# Approximate values from a learned model for real and hypothetical materials (not simulated directly)

Si0.15625Ge0.71875Sn0.125–Si0.4375Ge0.5625 heterointerface grown on Ge0.9Sn0.1(001) by ML-HSE06 + spin-orbit coupling (remark: this method failed a lab check) → VBM of Si0.15625Ge0.71875Sn0.125 relative to Si0.4375Ge0.5625 0.17 eV
In0.1875Al0.8125As0.875Sb0.125/In0.375Al0.625As0.75P0.25 on InP(110) by ML-HSE06 + spin-orbit coupling (remark: this method failed a lab check) → VBM of In0.1875Al0.8125As0.875Sb0.125 relative to In0.375Al0.625As0.75P0.25 0.13 eV
GaN–In0.3125Al0.625Ga0.0625N heterointerface grown on In0.0625Al0.9375N(10−10) by ML-HSE06 + spin-orbit coupling (remark: this method failed a lab check) → VBM of GaN relative to In0.3125Al0.625Ga0.0625N -0.01 eV
GaAs–AlAs0.1875Sb0.8125 heterointerface grown on InP(001) by ML-HSE06 + spin-orbit coupling (remark: this method failed a lab check) → VBM of GaAs relative to AlAs0.1875Sb0.8125 -0.11 eV
In0.0625Al0.9375As–AlAs0.0625Sb0.9375 heterointerface grown on In0.0625Ga0.9375Sb(001) by ML-HSE06 + spin-orbit coupling (remark: this method failed a lab check) → VBM of In0.0625Al0.9375As relative to AlAs0.0625Sb0.9375 -0.32 eV
In0.8125Ga0.1875As–In0.8125Al0.1875As0.75Sb0.25 heterointerface grown on GaSb(001) by ML-HSE06 + spin-orbit coupling (remark: this method failed a lab check) → VBM of In0.8125Ga0.1875As relative to In0.8125Al0.1875As0.75Sb0.25 -0.08 eV
In0.5Al0.5P–ZnSe heterointerface grown on GaAs(110) by ML-HSE06 + spin-orbit coupling (remark: this method failed a lab check) → VBM of In0.5Al0.5P relative to ZnSe 0.26 eV
GaAs0.125P0.5625Sb0.3125–Ge heterointerface grown on AlP(001) by ML-HSE06 + spin-orbit coupling (remark: this method failed a lab check) → VBM of GaAs0.125P0.5625Sb0.3125 relative to Ge -0.37 eV
Hg0.6875Cd0.3125Te/Cd0.3125Mg0.6875Te on CdTe(001) by ML-HSE06 + spin-orbit coupling (remark: this method failed a lab check) → VBM of Hg0.6875Cd0.3125Te relative to Cd0.3125Mg0.6875Te 0.76 eV
Zn0.4375Cd0.5625Se–In0.0625Al0.875Ga0.0625P heterointerface grown on InP(001) by ML-HSE06 + spin-orbit coupling (remark: this method failed a lab check) → VBM of Zn0.4375Cd0.5625Se relative to In0.0625Al0.875Ga0.0625P -0.32 eV
GaP0.5625Sb0.4375–Si heterointerface grown on Si0.5Ge0.5(001) by ML-HSE06 + spin-orbit coupling (remark: this method failed a lab check) → VBM of GaP0.5625Sb0.4375 relative to Si 0.61 eV
Si0.46875Ge0.53125–Si0.8125Ge0.1875 heterointerface grown on Ge(001) by ML-HSE06 + spin-orbit coupling (remark: this method failed a lab check) → VBM of Si0.46875Ge0.53125 relative to Si0.8125Ge0.1875 0.16 eV
CdS0.1875Se0.8125–CdS0.375Se0.375Te0.25 heterointerface grown on GaSb(001) by ML-HSE06 + spin-orbit coupling (remark: this method failed a lab check) → VBM of CdS0.1875Se0.8125 relative to CdS0.375Se0.375Te0.25 -0.27 eV
GaAs0.5625P0.4375–In0.375Ga0.625As0.3125P0.6875 heterointerface grown on Ge(110) by ML-HSE06 + spin-orbit coupling (remark: this method failed a lab check) → VBM of GaAs0.5625P0.4375 relative to In0.375Ga0.625As0.3125P0.6875 0.10 eV
AlAs0.625Sb0.375–In0.875Al0.125As0.375P0.625 heterointerface grown on GaAs0.8125Sb0.1875(001) by ML-HSE06 + spin-orbit coupling (remark: this method failed a lab check) → VBM of AlAs0.625Sb0.375 relative to In0.875Al0.125As0.375P0.625 0.26 eV
AlAs0.5P0.5–Si0.40625Ge0.5Sn0.09375 heterointerface grown on GaAs(001) by ML-HSE06 + spin-orbit coupling (remark: this method failed a lab check) → VBM of AlAs0.5P0.5 relative to Si0.40625Ge0.5Sn0.09375 -1.18 eV
HgTe–MgSe heterointerface grown on Zn0.125Cd0.875Se(001) by ML-HSE06 + spin-orbit coupling (remark: this method failed a lab check) → VBM of HgTe relative to MgSe 2.12 eV
Al0.125Ga0.875As0.125P0.875–Zn0.3125Mg0.6875S0.625Se0.375 heterointerface grown on ZnSe(001) by ML-HSE06 + spin-orbit coupling (remark: this method failed a lab check) → VBM of Al0.125Ga0.875As0.125P0.875 relative to Zn0.3125Mg0.6875S0.625Se0.375 1.53 eV
GaSb–MgSe0.3125Te0.6875 heterointerface grown on In0.3125Al0.6875Sb(001) by ML-HSE06 + spin-orbit coupling (remark: this method failed a lab check) → VBM of GaSb relative to MgSe0.3125Te0.6875 1.66 eV
GaP0.375Sb0.625–In0.3125Al0.125Ga0.5625As heterointerface grown on InP(001) by ML-HSE06 + spin-orbit coupling (remark: this method failed a lab check) → VBM of GaP0.375Sb0.625 relative to In0.3125Al0.125Ga0.5625As 0.39 eV
Al0.6875Ga0.3125As–In0.75Ga0.25As heterointerface grown on GaAs0.5625P0.4375(110) by ML-HSE06 + spin-orbit coupling (remark: this method failed a lab check) → VBM of Al0.6875Ga0.3125As relative to In0.75Ga0.25As -0.70 eV
Si0.78125Ge0.21875–Si heterointerface grown on Si0.75Ge0.25(001) by ML-HSE06 + spin-orbit coupling (remark: this method failed a lab check) → VBM of Si0.78125Ge0.21875 relative to Si 0.12 eV
In0.125Ga0.875As0.1875Sb0.8125–Zn0.9375Mg0.0625Se heterointerface grown on GaAs(001) by ML-HSE06 + spin-orbit coupling (remark: this method failed a lab check) → VBM of In0.125Ga0.875As0.1875Sb0.8125 relative to Zn0.9375Mg0.0625Se 1.97 eV
In0.25Ga0.75As0.0625Sb0.9375/In0.1875Al0.8125As0.5625Sb0.4375 on In0.25Ga0.75As(001) by ML-HSE06 + spin-orbit coupling (remark: this method failed a lab check) → VBM of In0.25Ga0.75As0.0625Sb0.9375 relative to In0.1875Al0.8125As0.5625Sb0.4375 0.90 eV
GaAs–Si0.6875Ge0.3125 heterointerface grown on GaAs(110) by ML-HSE06 + spin-orbit coupling (remark: this method failed a lab check) → VBM of GaAs relative to Si0.6875Ge0.3125 -0.12 eV
CdSe–Zn0.0625Mg0.9375S0.4375Te0.5625 heterointerface grown on CdSe(001) by ML-HSE06 + spin-orbit coupling (remark: this method failed a lab check) → VBM of CdSe relative to Zn0.0625Mg0.9375S0.4375Te0.5625 -0.05 eV
ZnTe–In0.3125Ga0.6875P0.875Sb0.125 heterointerface grown on GaAs(001) by ML-HSE06 + spin-orbit coupling (remark: this method failed a lab check) → VBM of ZnTe relative to In0.3125Ga0.6875P0.875Sb0.125 0.45 eV
Al0.375Ga0.625Sb–Al0.8125Ga0.1875As0.125Sb0.875 heterointerface grown on GaSb(001) by ML-HSE06 + spin-orbit coupling (remark: this method failed a lab check) → VBM of Al0.375Ga0.625Sb relative to Al0.8125Ga0.1875As0.125Sb0.875 0.26 eV
Cd0.75Mg0.25S0.875Se0.125–In0.125Al0.75Ga0.125As0.625Sb0.375 heterointerface grown on InP(001) by ML-HSE06 + spin-orbit coupling (remark: this method failed a lab check) → VBM of Cd0.75Mg0.25S0.875Se0.125 relative to In0.125Al0.75Ga0.125As0.625Sb0.375 -1.62 eV
In0.5625Ga0.4375As0.6875Sb0.3125/In0.25Al0.75As on InP(001) by ML-HSE06 + spin-orbit coupling (remark: this method failed a lab check) → VBM of In0.5625Ga0.4375As0.6875Sb0.3125 relative to In0.25Al0.75As 0.74 eV
Zn0.8125Cd0.1875S0.25Se0.75–In0.3125Al0.125Ga0.5625As0.625P0.375 heterointerface grown on GaAs(001) by ML-HSE06 + spin-orbit coupling (remark: this method failed a lab check) → VBM of Zn0.8125Cd0.1875S0.25Se0.75 relative to In0.3125Al0.125Ga0.5625As0.625P0.375 -0.82 eV
Al0.3125Ga0.6875Sb/In0.75Al0.1875Ga0.0625As on InAs(001) by ML-HSE06 + spin-orbit coupling (remark: this method failed a lab check) → VBM of Al0.3125Ga0.6875Sb relative to In0.75Al0.1875Ga0.0625As 0.52 eV